At the ML-DFT-HSE06 level, Ru(SCN)2 in #12 shows an estimated VBM–CBM gap of 2.52 eV. According to ML-r2SCAN+rVV10, amorphous 63.8Al2O3·27.6SiO2·8.6Nb2O5 (remark: a learned potential made the glass) has an elastic modulus of 133 GPa. At the ML-DFT-r2SCAN level, Mg5Zr2Ti2Be4N12 in P2 shows a shear modulus G of 123 GPa. At the ML-DFT-r2SCAN level, V2Si2O7 in #2 shows a shear modulus G of 80 GPa. According to ML-DFT-r2SCAN, BaGaF5 in #4 has an electron effective mass of 0.58 m0. At the ML-DFT-HSE06 level, Cs3Gd(BH4)6 in #14 shows an ion-clamped dielectric constant of 2.43. According to ML-r2SCAN+U and HSE06, (NH4)2VOF4 in #33 has a static dielectric constant κ of 6.25. According to ML-r2SCAN+rVV10, CaCu5-type ThIr5(0001)/palmierite-type Ba3V2O8(01-15), lattice match 2 (remark: this method failed a lab check) has a work of separation W_sep of 1.55 J/m2. At the ML-DFT-HSE06 level, N on O's site in BaSrZn2O2Se2 in P3m1 (remark: further charges may be stable) shows a (-/0) defect level above the top of the valence band of 1.88 eV. At the ML-r2SCAN+U level, Fr3MoF6 in Fm-3m (remark: without LO-TO splitting) shows an ω_max(Γ) of 519 1/cm. According to ML-r2SCAN+rVV10, Na2AgLuCl6 in #225 has an electron effective mass of 0.45 m0. According to ML-r2SCAN+rVV10, CsSeS in #15 has a K0 of 14.0 GPa. According to ML-DFT-r2SCAN, LiSr2NH2 in #62 has a static dielectric constant κ of 13.2. According to ML-DFT-r2SCAN, Sc3Hf on amorphous HfO2 (remark: a learned potential made the glass) has an unrelaxed Wad of 4.22 J/m2. According to ML-r2SCAN+U, Rb18Ti4O17 in P-1 has a K0 of 29.8 GPa. According to ML-DFT-r2SCAN, amorphous Al2O3 with a crystalline HfBaN2 overlayer (remark: a learned potential made the glass; this method failed a lab check) has an effective metal work function of 3.58 eV.